{"formula": "Rb₂Zr₆O₆N₃", "sg": "No. 193", "xc": "ML-r2SCAN", "Young's modulus (Y) [GPa]": 162}
{"formula": "LaHf6Zn6", "sg": "Immm", "xc": "ML-r2SCAN", "volume-specific absorption cross-section σ_abs/V of a small sphere in H₂O (400–700 nm) [μm²/μm³]": 14.3}
{"formula": "amorphous Fe79B8Ni13", "xc": "ML-r2SCAN", "remark": "a learned potential made the glass", "average coordination number": 12.4}
{"formula": "C₁₂H₁₅ClN₂Sn₂Te", "sg": "No. 2", "xc": "ML-r²SCAN + SOC", "electronic band gap at the r2SCAN+SOC level [eV]": 2.28}
{"formula": "tantalum palladium platinum sulfide (Ta₁₆PdPt₇S₄₈)", "sg": "No. 12", "xc": "ML-r²SCAN+rVV10", "reflectance at 450 nm [%]": 31.3}
{"formula": "lead palladium oxide (Pb₅PdO₆)", "sg": "No. 12", "xc": "ML-r2SCAN", "bulk-to-shear modulus ratio": 2.38}
{"formula": "GaAlMoF6", "sg": "P312", "xc": "ML-r²SCAN+U and HSE06", "largest piezoelectric shear constant d [pC/N]": 28.1}
{"formula": "Sc₃Pd₄Li intermetallic", "sg": "No. 123", "xc": "ML-r2SCAN", "density [g/cm^3]": 7.10}
{"formula": "Mg₉Zr₉Cu₅Pt₃Rh₅", "sg": "No. 65", "xc": "ML-r2SCAN", "elastic stiffness constant C44 [GPa]": 53.0}
{"formula": "lutetium nickel oxide (Lu₂NiO₄)", "sg": "No. 4", "xc": "ML-r²SCAN+U", "paramagnetic Curie temperature θp [K]": -123}
{"formula": "Y2GeAs", "sg": "Cmcm", "xc": "ML-r²SCAN+rVV10", "solar absorptance of an opaque sample [%]": 59.1}
{"formula": "Fe₂InGa₅ intermetallic", "sg": "No. 84", "xc": "ML-r2SCAN", "FM stabilisation energy against the most favourable competing order [meV per magnetic atom]": -45}